{"compound": "non-crystalline Zn35As11Sb11Se43", "method": "ML-r2SCAN+rVV10", "remark": "a learned potential made the glass", "density [g/cc]": 5.0}
{"compound": "amorphous Ti65Sr22P13 oxide", "method": "ML-r2SCAN+rVV10", "remark": "a learned potential made the glass", "density [g/cc]": 3.8}
{"compound": "non-crystalline 58.7Ta2O5·41.3TiO2", "method": "ML-r2SCAN+rVV10", "remark": "a learned potential made the glass", "density [g/cc]": 6.8}
{"compound": "non-crystalline 68.7GeO2·17.5Nb2O5·10.8TiO2·3Bi2O3", "method": "ML-r2SCAN+rVV10", "remark": "a learned potential made the glass", "density [g/cc]": 4.1}
{"compound": "non-crystalline 75.1ZnO·19WO3·5.8Ga2O3", "method": "ML-r2SCAN+rVV10", "remark": "a learned potential made the glass", "density [g/cc]": 5.9}
{"compound": "a-Co75W13Ni12", "method": "ML-r2SCAN", "remark": "a learned potential made the glass", "density [g/cc]": 10.8}
{"compound": "amorphous Cu55Si45 oxide", "method": "ML-r2SCAN+rVV10", "remark": "a learned potential made the glass", "density [g/cc]": 3.6}
{"compound": "non-crystalline Al17Te18Se65", "method": "ML-r2SCAN+rVV10", "remark": "a learned potential made the glass", "density [g/cc]": 4.4}
{"compound": "non-crystalline 64.2GeO2·25.8B2O3·10.1TiO2", "method": "ML-r2SCAN+rVV10", "remark": "a learned potential made the glass", "density [g/cc]": 3.0}
{"compound": "amorphous Ni71Al26Ca3", "method": "ML-r2SCAN", "remark": "a learned potential made the glass", "density [g/cc]": 7.0}
{"compound": "non-crystalline Ga21P10H69", "method": "ML-r2SCAN", "remark": "a learned potential made the glass", "density [g/cc]": 3.9}
{"compound": "amorphous Fe87P4Si9", "method": "ML-r2SCAN", "remark": "a learned potential made the glass", "density [g/cc]": 7.3}
{"compound": "non-crystalline 52.7B2O3·47.3HfO2", "method": "ML-r2SCAN+rVV10", "remark": "a learned potential made the glass", "density [g/cc]": 4.6}
{"compound": "non-crystalline (Ta2O5)0.681(TiO2)0.319", "method": "ML-r2SCAN+rVV10", "remark": "a learned potential made the glass", "density [g/cc]": 7.0}
{"compound": "amorphous Ge22Si13Al45Se20", "method": "ML-r2SCAN+rVV10", "remark": "a learned potential made the glass", "density [g/cc]": 3.9}
{"compound": "amorphous P52Se48 oxynitride with 23% N", "method": "ML-r2SCAN+rVV10", "remark": "a learned potential made the glass", "density [g/cc]": 3.5}
{"compound": "non-crystalline 62GeO2·38ZnO", "method": "ML-r2SCAN+rVV10", "remark": "a learned potential made the glass", "density [g/cc]": 4.7}
{"compound": "non-crystalline Ge13Se78S9", "method": "ML-r2SCAN+rVV10", "remark": "a learned potential made the glass", "density [g/cc]": 4.0}
{"compound": "non-crystalline 28.5Ga2O3·17.5In2O3·32.1SnO2·21.9ZnO", "method": "ML-r2SCAN+rVV10", "remark": "a learned potential made the glass", "density [g/cc]": 6.1}
{"compound": "non-crystalline Ge39Si35Sb26", "method": "ML-r2SCAN+rVV10", "remark": "a learned potential made the glass", "density [g/cc]": 4.9}
{"compound": "non-crystalline 59.9SiO2·27.1TiO2·13Na2O", "method": "ML-r2SCAN+rVV10", "remark": "a learned potential made the glass", "density [g/cc]": 2.6}
{"compound": "amorphous Zr34Y32Al19In15 oxide", "method": "ML-r2SCAN+rVV10", "remark": "a learned potential made the glass", "density [g/cc]": 5.2}
{"compound": "non-crystalline (In2O3)0.418(SnO2)0.582", "method": "ML-r2SCAN+rVV10", "remark": "a learned potential made the glass", "density [g/cc]": 6.8}
{"compound": "non-crystalline 58HfO2·28BaO·7SiO2·7WO3", "method": "ML-r2SCAN+rVV10", "remark": "a learned potential made the glass", "density [g/cc]": 7.2}